Estimated by a model fitted to DFT

The Mg_C-S_C complex in 4H-carborundum (P6_3mc, no. 186) was studied in surrogate HSE06 hybrid DFT, where its E_bind (energy released on pairing) for Mg_C⁻² + S_C⁺² -> (Mg_C–S_C)⁰ equals 1.81 eV.

Interstitial Co next to interstitial Li in tetragonal SrTiO3 (I4/mcm) was studied in estimated HSE06 hybrid DFT (remark: shallow levels aren't counted), where its triple donor level (+3/+2) above Ev equals 2.02 eV.

Within ML-HSE06 hybrid DFT, Si on Zn's site next to interstitial K in wurtzite ZnO (P63mc) is found to have an E_bind (energy released on pairing) for Si_Zn⁺² + K_i⁺¹ -> (Si_Zn–K_i)⁺³ of -1.01 eV.

The Be_i-F_i complex in diamond cubic elemental silicon was studied in estimated HSE06 hybrid DFT, where its E_bind (energy released on pairing) for Be_i⁰ + F_i⁻¹ -> (Be_i–F_i)⁻¹ equals 0.75 eV.

The Cl_As-Zr_Ga complex in zinc-blende gallium monoarsenide was studied in ML-estimated HSE06 hybrid DFT, where its E_bind (energy released on pairing) for Cl_As⁰ + Zr_Ga⁺¹ + e⁻ -> (Cl_As–Zr_Ga)⁰ equals 0.62 eV.

Within ML-r2SCAN meta-GGA, interstitial Pd (Pd_i) diffusion in zinc-blende ZnSe (F-43m, no. 216) (q = 0) is found to have a migration barrier of 0.45 eV.

Within ML-predicted HSE06 hybrid DFT, the Hf_Ga-Re_Ga complex in α-gallium mononitride (remark: shallow levels aren't counted) is found to have a donor level (+1/0) above Ev of 2.54 eV.

Within surrogate r2SCAN meta-GGA, Sr migration by the interstitial mechanism in SiO2 (P3221) (α-quartz, charge +2) is found to have a migration barrier of 0.41 eV.